Properties predicted by machine learning for possibly hypothetical materials.

the NaSb0.75Ta0.25O3/AgTaO3 heterojunction grown on GdScO3(001) was studied in an ML model of a dielectric-dependent hybrid + SOC (remark: this method failed a lab check), where its electron barrier from NaTa0.25Sb0.75O3 into AgTaO3 equals 0.51 eV.
Within an ML model of a dielectric-dependent hybrid + SOC, the β-Ga1.25Al0.75O3/β-Al1.25In0.25Ga0.5O3 heterojunction grown on β-AlIn0.5Ga0.5O3(010) (remark: this method failed a lab check) is found to have an electron barrier from β-Al0.75Ga1.25O3 into β-Al1.25In0.25Ga0.5O3 of 0.00 eV.